{"compound": "amorphous Ni64Hf19Ta9Si8 alloy", "method": "ML-DFT-r2SCAN", "remark": "a learned potential made the glass; the modulus is about 15% above a fully relaxed glass's", "modulus of elasticity [GPa]": 132}
{"compound": "Mo2CoB2", "space_group": "Cm", "method": "ML-DFT-r2SCAN", "remark": "without LO-TO splitting", "highest Γ-point phonon frequency [cm⁻¹]": 653}
{"compound": "BaNiO3(10-10) [P6_3/mmc] on GaP(111)B [F-43m], coincidence cell 2", "method": "ML-r²SCAN+rVV10", "remark": "this method failed a lab check", "work of separation W_sep [J m⁻²]": 1.05}
{"compound": "TaCrBiCl6", "space_group": "C2/c", "method": "ML-r²SCAN+U", "compression modulus [GPa]": 15.8}
{"compound": "KSnMnBr4", "space_group": "P21/m", "method": "ML-r²SCAN+rVV10", "electron effective mass m* [m₀]": 0.94}
{"compound": "a-Se53Ge33Sb14", "method": "ML-DFT-r2SCAN", "remark": "a learned potential made the glass", "static dielectric constant": 20.1}
{"compound": "monolayer MoSi2N4 on Ir(110)", "method": "ML-r²SCAN+rVV10", "unrelaxed separation energy per unit area [J m⁻²]": 0.77}
{"compound": "Mg3(BO3)2(01-18)", "space_group": "R-3c", "system": "from the bulk band edges", "method": "ML-DFT-r2SCAN", "E_vac − E_VBM [eV]": 6.70}
{"compound": "NiZn", "space_group": "P2_13", "system": "Zn_Ni + Ni_Zn antisite pair, charge: 0", "method": "ML-DFT-r2SCAN", "E_f (close antisite pair) [eV]": 0.61}
{"compound": "KNaUSiO6", "space_group": "P4_2/m", "method": "ML-DFT-r2SCAN", "modulus of rigidity (G) [GPa]": 29.7}
{"compound": "amorphous Ga2O3/In2O3-doped SnO2 (14 mol% Ga2O3 and 2.3 mol% In2O3)", "method": "ML-r²SCAN+rVV10", "remark": "a learned potential made the glass", "modulus of elasticity [GPa]": 130}
{"compound": "ScVSbO6", "space_group": "C2/c", "system": "at 300 K", "method": "ML-r²SCAN+U", "isotope-pure lattice thermal conductivity (LTC) [W m⁻¹ K⁻¹]": 6.7}
{"compound": "(B,W)Ox-inserted amorphous SiO2/HfO2 at a cation dose of 10.9×10¹⁴ cm⁻² (50% B, 50% W)", "method": "ML-DFT-r2SCAN", "remark": "a learned potential made the glass; this method failed a lab check; the HfO2 is largely crystalline", "threshold voltage shift [V]": -0.211}
{"compound": "amorphous Si57P18As19B6 oxide", "method": "ML-r²SCAN+rVV10", "remark": "a learned potential made the glass", "dens. [g/cm^3]": 2.62}
{"compound": "Nb2O5(111) [C2/c]/SiO2(10-11) [P3_221] heterojunction, coincidence cell 4", "method": "ML-r²SCAN+rVV10 with HSE06 band edges", "barrier height for holes going from Nb2O5 to SiO2 [eV]": 0.60}
{"compound": "Hf3Tm2Pt3", "space_group": "P6_3/mcm", "method": "ML-DFT-r2SCAN", "plasma energy [eV]": 2.55}